Estimates for ideal, clean interfaces

Compound  Method  Remark  Separation work [J/m²]
AlGaAs2(100) (P-4m2) [zincblende (110)] on a RbGeI3(110) (Pm-3m) substrate  estimated r2SCAN+rVV10  -  0.33
PtGe2(110) (Pnnm) on a SrCuAs(0001) (P63/mmc) substrate  estimated r2SCAN+rVV10  this method failed a lab check: work of separation  1.03
TmTl(111) (Pm-3m) on a Zn(0001) (P63/mmc) substrate  estimated r2SCAN+rVV10  -  1.82
NdSe2(100) (P21/c) on a GaSb(100) (F-43m) substrate  estimated r2SCAN+rVV10  -  0.86
Fm-3m Co(111) on Fm-3m LaTe(100)  estimated r2SCAN+rVV10  -  2.04
YSi2(101) (I41/amd) on a KSmS2(10-11) (R-3m) substrate  estimated r2SCAN+rVV10  this method failed a lab check: work of separation  0.95
CoGa(110) (Pm-3m) on a Li2CeP2(0001) (P-3m1) substrate  estimated r2SCAN+rVV10  this method failed a lab check: work of separation  1.08
TbHg(111) (Pm-3m) on a Ni3N(0001) (P6322) substrate  estimated r2SCAN+rVV10  -  3.58